Values estimated by a neural network for known or invented materials (not simulated directly)

melt-quenched amorphous Te58Ag42 by ML-r2SCAN+rVV10 (remark: a learned potential made the glass) → per-atom formation energy 0.01 eV/atom
melt-quenched amorphous Te73As13Sb9P5 by ML-r2SCAN+rVV10 (remark: a learned potential made the glass) → per-atom formation energy 0.11 eV/atom
amorphous Si65Y21B14 oxide by ML-r2SCAN+rVV10 (remark: a learned potential made the glass) → per-atom formation energy -3.09 eV/atom
amorphous Sb18Al82 by ML-r2SCAN+rVV10 (remark: a learned potential made the glass) → per-atom formation energy 0.08 eV/atom
melt-quenched amorphous ZnO-GeO2-MgO-ZrO2 (molar ratio 50:41:6:3) by ML-r2SCAN+rVV10 (remark: a learned potential made the glass) → per-atom formation energy -1.82 eV/atom
melt-quenched amorphous TiO2-SiO2 (molar ratio 60:40) by ML-r2SCAN+rVV10 (remark: a learned potential made the glass) → per-atom formation energy -3.13 eV/atom
melt-quenched amorphous B71H29 (mass density 1.923 g cm⁻³) by ML-r2SCAN+rVV10 (remark: a learned potential made the glass) → per-atom formation energy 0.11 eV/atom
melt-quenched amorphous B2O3-Y2O3-SiO2 (molar ratio 31.2:28.8:40) by ML-r2SCAN+rVV10 (remark: a learned potential made the glass) → per-atom formation energy -3.17 eV/atom
amorphous Al75Si17Y8 oxynitride with 60% N by ML-r2SCAN+rVV10 (remark: a learned potential made the glass) → per-atom formation energy -2.06 eV/atom
melt-quenched amorphous Ge43Te26S19Sb12 by ML-r2SCAN+rVV10 (remark: a learned potential made the glass) → per-atom formation energy 0.00 eV/atom
melt-quenched amorphous HfO2-SiO2 (molar ratio 76:24) by ML-r2SCAN+rVV10 (remark: a learned potential made the glass) → per-atom formation energy -3.53 eV/atom
melt-quenched amorphous Te52As27Se14Ge7 by ML-r2SCAN+rVV10 (remark: a learned potential made the glass) → per-atom formation energy 0.06 eV/atom
amorphous Bi41Zr32La27 oxide by ML-r2SCAN+rVV10 (remark: a learned potential made the glass) → per-atom formation energy -2.77 eV/atom
melt-quenched amorphous S41Ge34Te25 by ML-r2SCAN+rVV10 (remark: a learned potential made the glass) → per-atom formation energy -0.14 eV/atom
melt-quenched amorphous P49Co45Ga6 by ML-r²SCAN (remark: a learned potential made the glass) → per-atom formation energy -0.27 eV/atom
a-Fe70Co14B8Ti8 by ML-r²SCAN (remark: a learned potential made the glass) → per-atom formation energy 0.04 eV/atom
amorphous Si42Ca26Al19B13 oxynitride with 10% N by ML-r2SCAN+rVV10 (remark: a learned potential made the glass) → per-atom formation energy -2.89 eV/atom
melt-quenched amorphous SiO2-In2O3-B2O3 (molar ratio 73.4:15.8:10.8) by ML-r2SCAN+rVV10 (remark: a learned potential made the glass) → per-atom formation energy -2.58 eV/atom
melt-quenched amorphous Sc2O3-TiO2 (molar ratio 46:54) by ML-r2SCAN+rVV10 (remark: a learned potential made the glass) → per-atom formation energy -3.62 eV/atom
melt-quenched amorphous P74Hf18Nb8 by ML-r²SCAN (remark: a learned potential made the glass) → per-atom formation energy -0.53 eV/atom
a-Ta78B22 by ML-r²SCAN (remark: a learned potential made the glass) → per-atom formation energy -0.09 eV/atom
amorphous La60Hf37Ti3 oxide by ML-r2SCAN+rVV10 (remark: a learned potential made the glass) → per-atom formation energy -3.75 eV/atom
melt-quenched amorphous SiO2-CaO (molar ratio 64:36) by ML-r2SCAN+rVV10 (remark: a learned potential made the glass) → per-atom formation energy -3.14 eV/atom
amorphous Mg2Te98 by ML-r2SCAN+rVV10 (remark: a learned potential made the glass) → per-atom formation energy 0.10 eV/atom